Estimates, from a fitted model

# ML-estimated volume per atom [Å³]
NdCaI4 is 39.2
K4Si3B6O17 is 11.61
CsBiH6Ir2S2 is 16.06
Nd2Co7P4 is 13.69
PH4As4O6I is 15.79
NiEu2SrO5 is 13.23
EuLiO2 [R-3m] is 12.62
FeS4Hg4PH3 is 18.98